Surrogate-model predictions

## P4₂/mnm Ti₂N(210)/I4/mcm CoSn₂(100) interface
ML-r²SCAN+rVV10 results
W_sep: 2.43 J m⁻²

## Fd-3m NdPt₂(110)/Pm-3m ZrRu(100) interface
ML-r²SCAN+rVV10 results
W_sep: 4.07 J m⁻²